- SmCdB₅O₁₀(111) surface [P2₁/c], from the bulk band edges: ML-HSE06 (remark: 4f levels left out) ionization energy 8.08 eV
- Al₃O₃P(110) surface [Pnma], from the bulk band edges: ML-HSE06 ionization energy 6.06 eV
- Sr₂CdSnTe₄(001) surface [P2/m], from the bulk band edges: ML-r2SCAN+rVV10 ionization energy 4.36 eV
- HgC12F23 [P-1], (112) surface, from the bulk band edges: ML-r2SCAN ionization energy 7.30 eV
- Dy2(C2O4)3·6H2O [P-1], (-121) surface, from the bulk band edges: ML-r2SCAN+rVV10 (remark: 4f levels left out) ionization energy 7.18 eV
- Ba3LaBiS6 [R-3c], (11-20) surface, from the bulk band edges: ML-HSE06 ionization energy 4.30 eV
- CaCdTe₂(0001) surface [R3̄m], from the bulk band edges: ML-HSE06 ionization energy 5.46 eV
- RbMgPO₄ (rubidium magnesium phosphate) [Pnma], (001) face, from the bulk band edges: ML-r2SCAN ionization energy 5.76 eV
- BaV₂O₂F₈(122) surface [P1̄], from the bulk band edges: ML-r2SCAN+rVV10 ionization energy 9.50 eV
- TmVO₄ (thulium vanadate) [I4₁/amd], (100) face, from the bulk band edges: ML-r2SCAN (remark: 4f levels left out) ionization energy 8.12 eV
- MgY₂O₄(210) surface [P4₁22], from the bulk band edges: ML-HSE06 ionization energy 6.31 eV
- Ba₂Cu₂RhAuO₈(001) surface [Amm2], from the bulk band edges: ML-r2SCAN+U ionization energy 4.35 eV
- SrSc₂TiS₆(011̄2) surface [R3̄], from the bulk band edges: ML-r2SCAN+rVV10 ionization energy 6.12 eV
- ZrO(CO₃) (zirconyl carbonate) [Pbcm], (131) face, from the bulk band edges: ML-r2SCAN+rVV10 ionization energy 7.68 eV
- NbMgO(NO₄) [P1̄], (001) face, from the bulk band edges: ML-HSE06 ionization energy 8.42 eV
- FeTe₂ (iron ditelluride) [Pnnm], (100) face, from the bulk band edges: ML-HSE06 ionization energy 5.03 eV